Estimates, from a fitted model

For each compound: ML-estimated formation enthalpy [eV/atom]; ML-estimated shear modulus [gigapascals]
SeSF₂ is -1.07 5.4
Ba₃Sb₂ (tribarium diantimonide) is -1.19 15.2
AlAg₆Sb₂P is -0.07 20.2
Ba₀.₆₃K₀.₃₇O₂ is -1.79 23.5
Pt₂Ge is -0.39 54
Sm₀.₁Cr₁.₉O₃ is -2.42 114
Ho₂Se₃ (holmium(III) selenide) is -2.10 29.1
ZrBr₄ (zirconium tetrabromide) is -1.58 6.2
HfAl0.4Zn2.6 (Pm-3m) is -0.33 58
GeAg2FeSe4 is -0.29 15.9
Cu₃Ta (Pmmn) is 0.01 64
GaBrO is -1.71 18.5
Nb3.85Ni9.15 is -0.29 83
KAgAu is -0.19 17.7
Cs₂Se (cesium selenide) is -1.32 5.8
AsAu₂ (P6/mmm) is 0.06 23.0
Y₂Te₄O₁₁ is -2.02 33.6
Al₃F₂₀Gd₂Na₅ is -3.80 30.0
ErS2 is -1.93 49.0
GdMn₆Si₆ is -0.43 117
Cr15Se19 is -0.71 31.8
Li₁₇Sc₂ is -0.01 5.4
HfAl₁.₁Zn₁.₉ is -0.41 73
NaCaGdI₄Br₂ is -1.81 7.6
EuAuCd₂ is -0.53 21.9
Te₁.₄₈Cu₀.₅₂ (C2/m) is -0.05 18.6
Cu0.92Co2.07S3.25O0.75 is -0.59 44.0
Gd2ZrS2F6 is -3.64 42.2
IrPd is 0.07 120
Ti₁₀H₈ is -0.37 67
SrH₁₂O₆F₂ is -1.48 13.2